Estimates, from a fitted model

For each compound: ML-estimated shear modulus G [GPa]; ML-estimated Debye temperature θ_D [kelvin]; ML-estimated melting point T_m [K]
Dy0.75Ho0.25OF is 70 390 2252
Ba0.92Ni4As5.39Si6.61 is 58 387 1316
YAgGe is 56 336 1752
Cd2Ge is 26 231 711
Ta0.04Zr0.96N0.935 is 160 552 3308
silver hydride is 19 233 696
Ta0.5Nb0.5C0.964 is 210 663 3810
Ca2.99Zn0.01Ga1.96Co0.04Si3O12 is 100 719 1912
BaCl5Cr (space group #19) is 12 211 888
Mn2.43Zn0.47Ca0.12Al1.8612Ga0.1188Ge3O12 is 80 596 1632
SrV2F12 is 14 276 544
Cd2Ge0.374Si0.066Sn0.55Bi0.01 is 20 183 597
MnCdGe2As4 (space group #82) is 26 243 931
Ge2AsW5 is 110 344 2001
SnMo2 is 90 371 1899
Mo0.6V0.4 is 90 422 2318